Approximate values from a learned model for known or invented materials (not simulated directly).

ML-r2SCAN with HSE06 band edges run on interface between ZrAg and ZnTe(110) (remark: this method failed a lab check) finished: n-type barrier height = 0.91 eV
ML-r2SCAN with HSE06 band edges run on interface between NbCrN and H-terminated diamond(111) (remark: this method failed a lab check) finished: n-type barrier height = 4.40 eV